Surrogate-model predictions

C(110) (Fd-3m) on top of Ba2ZrS4(001) (I4/mmm) was studied in ML-estimated r2SCAN+rVV10, where its work per unit area to separate the interface into two free surfaces equals 0.96 J/m2. Within ML-estimated r2SCAN+rVV10, P63/mcm Nb5N6(0001) on Fm-3m ScS(100) is found to have a work per unit area to separate the interface into two free surfaces of 1.31 J/m2. Within ML-estimated r2SCAN+rVV10, MnAl(001) (P4/mmm) on top of Nb21S8(110) (I4/m) is found to have a work per unit area to separate the interface into two free surfaces of 3.69 J/m2. Pm-3m TbHg(111) on P3112 V6C5(0001) was studied in ML-estimated r2SCAN+rVV10, where its work per unit area to separate the interface into two free surfaces equals 3.69 J/m2. WC(11-20) (P-6m2) on top of Rh(110) (Fm-3m) was studied in ML-estimated r2SCAN+rVV10, where its work per unit area to separate the interface into two free surfaces equals 4.81 J/m2. the NbB(010)/CuPd(110) interface was studied in ML-estimated r2SCAN+rVV10 (remark: this method has passed no lab check, and failed one on pairs that react), where its reversible work per unit area to separate the interface into two free surfaces equals 4.16 J/m2. Within ML-estimated r2SCAN+rVV10, P-3m1 HfS2(0001) on Ibam Ba2ZnAs2(110) is found to have a work per unit area to separate the interface into two free surfaces of 0.55 J/m2. Within ML-estimated r2SCAN+rVV10, TaRu(101) (P4/mmm) on top of TiSi(001) (Pnma) is found to have a work per unit area to separate the interface into two free surfaces of 3.68 J/m2.